Estimates, from a fitted model

Columns: ML-estimated bandgap [eV]; ML-estimated bulk modulus [GPa]; ML-estimated thermal conductivity k [W/(m K)]
Ag5CsS3: 1.26 39 0.228
NaEuO2: 3.54 90 4.92
Fe8Ge17Hg12O58: 2.63 120 2.55
Al2Bi2Cl8Na2S3 [P-62c, #190]: 2.52 22 0.57
MnS0.6O0.4: 2.67 79 3.09
TlGa0.97Al0.03S2: 2.71 34 0.82
Cl3La5O9P2: 5.18 80 2.62
CsSn0.7Ge0.3Br3: 1.90 17 0.418
Cl5PbSm: 4.26 33 0.52
MnS3Y: 1.25 70 1.49
Bi2.8Cr0.2AsS7 [P-1, #2]: 1.07 31 0.75
Al6Fe3GeSe13: 1.69 41 2.16
Ba2CoO3: 1.59 77 1.55
Ag2Bi4Se7: 0.34 52 0.55
Zr0.75Nb0.25S3: 1.53 36 2.74
Li4.46Al0.54TeO6: 4.92 90 2.49
Pr4S4Se3: 1.65 70 1.54
TlCl0.95F0.05: 3.37 22 0.468
ZnO0.8S0.2: 2.90 120 11.1
CoHO: 2.17 110 7.9
As9GeRb5Zn9: 0.92 37 1.53
In2FeSe0.36S3.64: 1.33 54 2.07
Fe2K2O7Si2: 3.30 67 2.19
NiRh1.3Ga0.7Se4: 0.43 90 1.49